Machine-learning estimates for known or invented materials (not first-principles results).

ML-DFT (r2SCAN) run on Na2WS4 [Fd-3m], (100) surface finished: valence band maximum below the vacuum level = 6.25 eV
ML-DFT (r2SCAN) run on CdZnMnTe3 [Imm2], (010) surface finished: valence band maximum below the vacuum level = 5.54 eV